Neural-network predictions for real and hypothetical materials.

CaHg2Te [P3m1] by ML-r2SCAN meta-GGA => shear modulus G 8.6 GPa
SbAg4Al3 [C2/m, monoclinic] by ML-r2SCAN meta-GGA => shear modulus G 23.5 GPa
Hg2SiTe2S2 [C2, monoclinic] by ML-r²SCAN+rVV10 => shear modulus G 16.5 GPa
MgFe12B8Pt3 [I-4] by ML-r2SCAN meta-GGA => shear modulus G 87 GPa
Ni4AlSi2 [P21/m] by ML-r2SCAN meta-GGA => shear modulus G 71 GPa
Zn9Ge2Sb [P4/mmm, tetragonal] by ML-r2SCAN meta-GGA => shear modulus G 16.3 GPa
BaAc3FeSbTe4 [P4/mmm, tetragonal] by ML-r²SCAN+rVV10 => shear modulus G 24.2 GPa
HfZrGeN [P-3m1, trigonal] by ML-r2SCAN meta-GGA => shear modulus G 94 GPa